Compound; Symmetry; Case; Method; Remark; Formation energy with Fermi level in mid gap [eV]
Zr3O3N2; Cm; O on N's site, in the growth that favours it most; ML-r2SCAN with HSE06 band edges; further charges may be stable; -0.26
Sr2Lu2O2Se3; R-3m; Lu monovacancy (VLu), Δμ at the growth limit of lowest defect ΔH_f; ML-r2SCAN with HSE06 band edges; further charges may be stable; 1.78